Neural-network predictions for possibly hypothetical materials (not simulated directly)

With ML-r2SCAN, we obtain for a TiN/Si(111) Schottky contact, with Ga segregation an interface energy E_int of 1.63 J/m^2.
With ML-r2SCAN, we obtain for Al2CaO6Si (No. 9) an ε(0) of 9.0.
With ML-r2SCAN, we obtain for the neutral Vac_Sc defect in scandium germanide (Sc4Ge3) (No. 220) (scandium chemical potential at its upper limit) an E_form of 3.04 eV.
Calculations on Ge-Te-S-B glass (31 at.% Te, 26 at.% S and 11 at.% B, balance Ge) with ML-r2SCAN with HSE06's shift (remark: a learned potential made the glass; this method failed a lab check) yield an estimated optical band gap (Tauc) of 0.79 eV.